Machine-learning estimates, not calculations

When tetragonal TaRu (101) grown on orthorhombic Mo2C (111) is calculated with ML-estimated r2SCAN+rVV10, the work per unit area to separate the interface into two free surfaces is 4.53 J/m2.